# Properties predicted by machine learning for real and hypothetical materials (not simulated directly)

| Crystal | Symmetry | Method | Result |
|---|---|---|---|
| MgAg3Zn3 | P6_3/m | ML-r2SCAN meta-GGA | plasma frequency ωp 7.1 eV |
| Rb2Y2PaSe6 | C2/m | ML-r2SCAN+rVV10 | effective mass of holes 42 m_e |